Compound, Symmetry, Method, Bare plasma frequency ωpl [eV]
Ca3Mg3In4Cu3RhO6, P4mm, ML-r2SCAN meta-GGA, 3.91